{"compound": "rhombohedral NiTiTe3", "space_group": "R-3, #148", "method": "ML-r2SCAN meta-GGA", "magnetisation [T]": 0.012}
{"compound": "tetragonal CeSi4Ge3", "space_group": "P4/mmm, #123", "method": "ML-r2SCAN meta-GGA", "resistivity times mean free path along best axis [×10⁻¹⁶ Ω m²]": 16.5}